Estimated by a model fitted to DFT

With surrogate HSE06, we obtain for a nearest-neighbor pair of substitutional Hf on the Al sublattice and Ag on the Al site in θ-Al2O3 (space group C2/m) a binding energy of the neutral pair of 5.03 eV. With ML-predicted HSE06, we obtain for one Zr atom in place of a host Si atom in the first coordination shell of Ti occupying one Si site in beta-Si3N4 (space group P63/m) (remark: shallow levels aren't counted) a ε(-2/-3) − E_V of 5.52 eV. With ML-HSE06, we obtain for Hf in place of one Ca atom next to Li in place of one Ca atom in CaF2 (space group Fm-3m) a pair binding energy (Hf_Ca(+2) + Li_Ca(-1) → Hf_Ca–Li_Ca(+1)) of 1.05 eV. Calculations on the Te_As substitutional defect immediately neighbouring an interstitial Mn atom in zinc-blende GaAs with ML-HSE06 yield a binding energy with pair and constituents neutral of 0.08 eV. Calculations on the Fe interstitial adjacent to the vanadium interstitial in Si with surrogate HSE06 yield an E_bind for (Fe_{i}–vanadium_{i})•• from Fe_{i}• + vanadium_{i}• (positive means attraction) of 0.24 eV. Calculations on Nb at a site normally held by Ga adjacent to the Ga interstitial in wurtzite GaN with estimated HSE06 yield a complex binding energy with E_F at the conduction band's bottom of 1.57 eV. With ML-predicted HSE06, we obtain for the Ga_Ti-Si_Ti pair in anatase TiO2 (space group I41/amd) a pair binding energy (Ga_Ti(-1) + Si_Ti(0) → Ga_Ti–Si_Ti(-1)) of 0.18 eV. Calculations on interstitial molybdenum diffusion in BeO (space group P63mc) (wurtzite, charge +2) with ML-estimated r2SCAN yield an activation energy for migration of 1.9 eV. With ML-estimated HSE06, we obtain for Y substituting for Ge adjacent to one N atom in place of a host Ge atom in Ge-I an energy gain upon N_Ge(-1) + Y_Ge(-1) → N_Ge–Y_Ge(-2) of 1.23 eV. With ML-HSE06, we obtain for a complex of Ba on the W site and Be at a W site in bulk 2H-WSe2 a binding energy, neutral complex from neutral partners of 2.49 eV. Calculations on Lu on B's site next to O on As's site in cubic BAs with estimated HSE06 (remark: shallow levels aren't counted) yield a E(0/-1) − E_VBM of 1.23 eV. With surrogate HSE06, we obtain for Se occupying one O site and a single Zr atom replacing Hf on neighbouring sites in polar orthorhombic HfO2 (remark: shallow levels aren't counted) a thermodynamic +6/+4 level above the valence band of 0.62 eV.